{"formula": "LuMn2NbO6", "sg": "R-3", "xc": "ML-r²SCAN", "estimated electronic band gap [eV]": 1.89}
{"formula": "amorphous Ge19Sb37Si44", "xc": "ML-r²SCAN+rVV10", "remark": "a learned potential made the glass", "density ρ [g/cm³]": 4.75}
{"formula": "Cu2MgSiO4", "sg": "Pmn21", "case": "(010) surface", "xc": "an ML model of the study of adsorption in HSE06+D4 (starting from r²SCAN's structures)", "E_ads(H) from HSE06+D4 [eV]": 1.18}
{"formula": "bismuth in nickel at 700 K", "xc": "ML-r²SCAN", "grain boundary segregation free energy [eV]": -1.15}